Approximate values from a learned model.

We ran ML-GGA-PBEsol on the (-211) surface of CrTe7O16 [P1] and found that its surface energy σ is 0.44 J m-2.